Neural-network predictions for materials that may not exist:

ML-r2SCAN+rVV10 with HSE06 band edges gives Pm-3m SrMnO3(110) on I-42d CuInSe2(101) a valence band offset (SrMnO3 relative to CuInSe2) of -1.32 eV.
ML-r2SCAN+rVV10 with HSE06 band edges gives RuAl2(101) (Fddd) deposited on Ga2AsP(100) (P-4m2) [zincblende (110)] a valence band offset (RuAl2 relative to Ga2AsP) of 0.97 eV.
ML-r2SCAN+rVV10 with HSE06 band edges gives GeS(001) (Pnma) deposited on SrZrO3(100) (Pm-3m), lattice match 2 a valence band offset (GeS relative to SrZrO3) of 1.99 eV.
ML-r2SCAN+rVV10 with HSE06 band edges predicts that F-43m ZnTe(110) on P21/c As2S3(010) has a valence band offset (ZnTe relative to As2S3) of 1.10 eV.